According to ML-r2SCAN, NbNi₄La (F-43m, cubic) has a real permittivity ε′ at 633 nm of -2.2.